These calculated values have been blurred a little, so none is exact

| Compound | Symmetry | System | Method | Remark | Result |
|---|---|---|---|---|---|
| α-Al2O3 | - | N on O's site next to N on O's site | approximate HSE06 | - | binding energy (positive if they attract) (Fermi level at mid-gap) -0.25 eV |
| zinc-blende BAs | - | As_B-Si_B pair | approximate HSE06 | - | binding energy (positive if they attract) (As_B(0) + Si_B(+1) + e⁻ → As_B–Si_B(0)) -0.11 eV |
| BeO | - | +1 state of In on interstitial sites, wurtzite | approximate HSE06 | - | diffusion barrier (in all three dimensions) 2.41 eV |
| ferroelectric orthorhombic HfO2 | - | La_Hf substitutional defect adjacent to Mg at a site normally held by Hf | approximate HSE06 | - | E_C − ε(0/-1) 5.41 eV |
| diamond cubic Si | Fd-3m | Te substituting for Si beside S at a Si site | approximate HSE06 | - | binding energy with the Fermi level at mid-gap 1.97 eV |
| α-quartz SiO2 | - | C_Si substitutional defect paired with a single Li interstitial at nearest-neighbour distance | approximate HSE06 | C_Si–Li_i can rearrange into a lower defect | transition level for 0/-1 relative to the VBM 5.75 eV |
| SiC | P63mc | P_Si bound to a nearest-neighbour Si vacancy carrying total charge +1, 4H | approximate HSE06 | The program warned of excitonic_instability at the lowest form or on the highest hop, so an electronic state may not be the lowest; At the highest saddle the closed shell isn't the lowest electronic state; If the spin changes on the way, to 2 unpaired electrons, the barrier in r2SCAN could be as low as 5.53 eV; If the spin changes on the way, to 2 unpaired electrons, the barrier in HSE06 could be as low as 6.24 eV | migration barrier (within the (0 0 1) plane) 6.58 eV |
| h-BN | P63/mmc | N_B-N_B complex | approximate HSE06 | - | binding energy for N_B(0) + N_B(+1) → N_B–N_B(+1) -0.07 eV |
| zinc-blende SiGe | - | first-neighbour pair formed by P occupying one Si site and a single Sb atom replacing Si, an ordered alloy | approximate HSE06 | at or just beyond a band edge in HSE06 | transition level above valence band (+1/0) 0.74 eV |
| bixbyite In2O3 | Ia-3 | nearest-neighbor pair of zinc at an indium site and substitutional silicon on the indium sublattice | approximate HSE06 | the host may rearrange around Si_In–Zn_In(+2); the host may rearrange around Zn_In(+1) | stabilization energy of the pair in Si_In(+1) + Zn_In(+1) → Si_In–Zn_In(+2) 0.28 eV |
| hafnon (HfSiO4) | - | first-neighbour pair formed by an extra H atom between lattice sites and the Al-on-Si substitution | approximate HSE06 | - | complex binding energy, Al_Si(0) + H_i(+1) → Al_Si–H_i(+1) 0.91 eV |
| β-Si3N4 | P63/m | Al in place of one Si atom paired with Mg on the Si site | approximate HSE06 | - | complex binding energy for total charge 0 0.28 eV |